Estimated by a model fitted to DFT

* monoclinic HfO2 (P21/c), Na on the Hf site next to interstitial Mn: ML-estimated HSE06 reaction energy gain for Na_Hf(-3) + Mn_i(0) → Na_Hf–Mn_i(-3) 0.61 eV